Please note that all values here are machine-learned estimates of the indicated method's results, not actual calculations or measurements. Some random noise has been added.

For reference, the ML-HSE06 incremental binding energy (separate cluster and interstitial minus the combined complex, all neutral) for the complex formed when a single Hf interstitial joins a vacancy whose nearest neighbours include four Si in Ge (Fd-3m) is 3.5 eV.
ML-HSE06 | B substituting for Mg immediately neighbouring Au occupying one Mg site in rock-salt MgO | pair binding strength (energy by which the neutral pair lies below its separate neutral constituents) | 5.4 eV
For a system consisting of the Li_i defect at the Si(111) face beneath a layer of Pt2Ga3 (relaxed from COD 7221119) (remark: an idealized interface), the ML-r2SCAN interface segregation energy (lowest-energy interface site minus semiconductor bulk site) is -0.7 eV.
If ML-HSE06 is used for a single ZnBeV defect in germanium (remark: all defects neutral), the resulting total binding energy is 1.7 eV.
Using ML-r2SCAN, we find that the interfacial segregation energy (energy at the preferred interface site, taking the semiconductor interior as zero) for P on the Si sublattice at the interface between Rh2Sb and Si(001) (remark: an idealized interface) is about -0.81 eV.
Turning to a substitutional In atom at the boundary between Ge(110) and a film of IrGe (MnP type) (remark: an idealized interface), the ML-r2SCAN bulk-to-interface segregation energy amounts to about -1.1 eV.
